{"compound": "Sr₂Fe₇Al₃", "space_group": "P2/m", "method": "ML-r2SCAN meta-GGA", "electron-phonon resistivity at 300 K [μΩ·cm]": 44.6}
{"compound": "YSc₂Se", "space_group": "Cmcm", "method": "ML-r2SCAN meta-GGA", "electron-phonon resistivity at 300 K [μΩ·cm]": 81}
{"compound": "TmCo₃B₂", "space_group": "R-3m", "method": "ML-r2SCAN meta-GGA", "electron-phonon resistivity at 300 K [μΩ·cm]": 19.3}
{"compound": "NiZn4", "space_group": "I4/m", "method": "ML-DFT (PBEsol)", "electron-phonon resistivity at 300 K [μΩ·cm]": 7.0}
{"compound": "CeTl", "space_group": "P-6m2", "method": "ML-r2SCAN meta-GGA", "electron-phonon resistivity at 300 K [μΩ·cm]": 67}
{"compound": "ScMg3", "space_group": "Ccce", "method": "ML-PBEsol + SOC", "electron-phonon resistivity at 300 K [μΩ·cm]": 19.2}
{"compound": "NiIn2", "space_group": "P-3m1", "method": "ML-PBEsol + SOC", "electron-phonon resistivity at 300 K [μΩ·cm]": 7.7}
{"compound": "ScAuAl₃", "space_group": "Pbcn", "method": "ML-PBEsol + SOC", "electron-phonon resistivity at 300 K [μΩ·cm]": 25.9}
{"compound": "WCu₃As₄", "space_group": "P6₃/mmc", "method": "ML-DFT (PBEsol)", "electron-phonon resistivity at 300 K [μΩ·cm]": 36.0}
{"compound": "Co₂ZrSn", "space_group": "Fm-3m", "method": "ML-DFT (PBEsol)", "electron-phonon resistivity at 300 K [μΩ·cm]": 30.0}
{"compound": "La2Y2MoC10", "space_group": "P-6m2", "method": "ML-r2SCAN meta-GGA", "electron-phonon resistivity at 300 K [μΩ·cm]": 48}
{"compound": "KNaIn₄Au₈", "space_group": "I4/mcm", "method": "ML-r2SCAN meta-GGA", "electron-phonon resistivity at 300 K [μΩ·cm]": 28.5}
{"compound": "FeCo₇Ni₁₁Pt₇Rh₁₄", "space_group": "P1", "method": "ML-r2SCAN meta-GGA", "electron-phonon resistivity at 300 K [μΩ·cm]": 15.3}
{"compound": "ZrCr₁₀B₂Ir₃", "space_group": "P6/mmm", "method": "ML-r2SCAN meta-GGA", "electron-phonon resistivity at 300 K [μΩ·cm]": 85}
{"compound": "Zr₂CN", "space_group": "R-3m", "method": "ML-r2SCAN meta-GGA", "electron-phonon resistivity at 300 K [μΩ·cm]": 12.8}
{"compound": "UHf₄N₆", "space_group": "Cmcm", "method": "ML-r2SCAN meta-GGA", "electron-phonon resistivity at 300 K [μΩ·cm]": 67}
{"compound": "LaRh₃Bi₂", "space_group": "P2₁/m", "method": "ML-r2SCAN meta-GGA", "electron-phonon resistivity at 300 K [μΩ·cm]": 77}
{"compound": "AgAl₂Te₄", "space_group": "P-42m", "method": "ML-r2SCAN meta-GGA", "electron-phonon resistivity at 300 K [μΩ·cm]": 74}
{"compound": "Fe₁₅Cu₃Ni", "space_group": "P2₁/c", "method": "ML-DFT (PBEsol)", "electron-phonon resistivity at 300 K [μΩ·cm]": 9.7}
{"compound": "LaPtAu", "space_group": "P-62m", "method": "ML-DFT (PBEsol)", "electron-phonon resistivity at 300 K [μΩ·cm]": 38.4}
{"compound": "Zr6AuC4", "space_group": "Cmcm", "method": "ML-r2SCAN meta-GGA", "electron-phonon resistivity at 300 K [μΩ·cm]": 47}
{"compound": "LaPt₂Si₂", "space_group": "I4/mmm", "method": "ML-r2SCAN meta-GGA", "electron-phonon resistivity at 300 K [μΩ·cm]": 25.0}
{"compound": "Ti₂InHf", "space_group": "P6₃/mmc", "method": "ML-DFT (PBEsol)", "electron-phonon resistivity at 300 K [μΩ·cm]": 61}
{"compound": "Sc₃B₃Tc", "space_group": "P-3m1", "method": "ML-DFT (PBEsol)", "electron-phonon resistivity at 300 K [μΩ·cm]": 57}
{"compound": "La₂Nb₃In", "space_group": "P6₃/mmc", "method": "ML-r2SCAN meta-GGA", "electron-phonon resistivity at 300 K [μΩ·cm]": 130}
{"compound": "LaCo₄Ru", "space_group": "P-6m2", "method": "ML-r2SCAN meta-GGA", "electron-phonon resistivity at 300 K [μΩ·cm]": 46.2}
{"compound": "TmIr₂", "space_group": "Pmma", "method": "ML-r2SCAN meta-GGA", "electron-phonon resistivity at 300 K [μΩ·cm]": 72}
{"compound": "TiSi18Mo6W2", "space_group": "Cmmm", "method": "ML-r2SCAN meta-GGA", "electron-phonon resistivity at 300 K [μΩ·cm]": 35.3}
{"compound": "Ba₂Si₅Pd₄Pt₃", "space_group": "P4/nmm", "method": "ML-DFT (PBEsol)", "electron-phonon resistivity at 300 K [μΩ·cm]": 35.0}
{"compound": "Sc6PtSe2", "space_group": "P-62m", "method": "ML-DFT (PBEsol)", "electron-phonon resistivity at 300 K [μΩ·cm]": 126}
{"compound": "MoIrP", "space_group": "Pnma", "method": "ML-DFT (PBEsol)", "electron-phonon resistivity at 300 K [μΩ·cm]": 61}
{"compound": "Ba₃Os₂O₇", "space_group": "I4/mmm", "method": "ML-r2SCAN meta-GGA", "electron-phonon resistivity at 300 K [μΩ·cm]": 31.5}